These calculated values have been blurred a little, so none is exact

Calcium incorporated on the hafnium sublattice neighboring carbon incorporated on the oxygen sublattice in m-hafnia was studied in approximate HSE06, where its pair binding energy for (C_O–Ca_Hf)•• from C_O•••• + Ca_Hf′′ (positive if bound) equals 2.25 eV.

Within approximate HSE06, P on Te's site next to a vacancy of Zn in ZnTe (F-43m) (remark: P_Te–v_Zn can rearrange into a lower defect) is found to have a pair binding energy for (P_Te–V_Zn)′ from P_Te′ + V_Zn× (positive if bound) of 0.37 eV.

Within approximate HSE06, yttrium incorporated on the aluminum sublattice neighboring fluorine incorporated on the oxygen sublattice in α-aluminum oxide (R3̄c, #167) is found to have a pair binding energy for neutral pair from neutral constituents (positive if bound) of 0.9 eV.

A carbon interstitial neighboring phosphorus incorporated on the carbon sublattice in 4H-silicon carbide was studied in approximate HSE06 (remark: P_C–C_i(0) is lower with its parts further apart), where its pair binding energy for neutral pair from neutral constituents (positive if bound) equals 1.39 eV.